Estimates, from a fitted model

For each compound: ML-estimated stiffness coefficient C12 [GPa]; ML-estimated coefficient of thermal conductivity [W/(m K)]; ML-estimated Debye temperature θ_D [kelvins]
HoNi1.95Fe0.05B2C: 158, 22, 428
S7Ti2Tm2: 45.3, 1.0, 312
Sr$_{2}$Ir$_{0.5}$Rh$_{0.5}$O$_{4}$: 95, 1.8, 366
Ho0.94Tb0.06: 26.5, 8, 185
K$_{3}$HgBr$_{5}$: 8.5, 0.54, 124
SCu$_{2}$Zn: 71, 12, 261
VGe$_{2}$: 49.6, 10, 492
CrGe$_{2}$ [P6$_{3}$/mmc, No. 194]: 44.3, 4.6, 452
Cd2O: 64, 14, 205
TlAg$_{2}$I$_{3}$: 13.6, 0.18, 99.0
Cd2Ge [Fm-3m]: 38.3, 18, 230
Cs$_{6}$MnSe$_{2}$I$_{2}$O$_{15}$: 18.1, 0.70, 188
ScSe0.85S0.15: 34.1, 10, 349
Cs2Ba3Sr3F14: 26.8, 1.2, 258
LuZn2: 42.0, 27, 270
S$_{4}$O$_{9}$: 6.5, 2.8, 195